* Si14H24N6Ti2 (space group P-1): ML-r2SCAN+rVV10 energy separation to the next conduction band 0.16 eV